Estimates, from a fitted model

For each compound: ML-estimated average volume per atom [Å³]; ML-estimated melting point [K]; ML-estimated thermal conductivity [W/(m K)]; ML-estimated formation enthalpy [eV atom⁻¹]
SrF₆Sn₆Br₂N₄Cl₂: 20.3 835 0.91 -1.50
C₆H₄F₂ICl: 14.24 415 1.63 -0.27
LiTl₉InSb₃S₁₄: 26.7 735 0.392 -0.42
LiCuH₄NF₄: 8.74 575 1.45 -1.56
V2H2C4OBr4 (P-421m): 19.24 658 2.10 -0.55
BaAsSe₃: 29.3 1034 0.69 -1.08
K₅CuO₂: 26.8 847 1.43 -0.91
Ta2Te: 21.1 2085 7.0 -0.26
Dy3Ni29P4B10: 10.67 1593 13.1 -0.50
ErFKO4P: 13.67 1611 1.64 -3.30
ZnTl6Pb4S2O14: 18.72 896 0.75 -1.26
PdH₁₆C₆N₄Br₂: 10.58 434 1.87 -0.15
Ti₃P: 15.32 1982 5.01 -0.89
Ca₅As₈: 24.7 1432 2.06 -0.93
ErV2Sb10: 24.5 1075 5.5 -0.26
CsGd₂Cu₃S₅: 21.4 1450 0.77 -1.44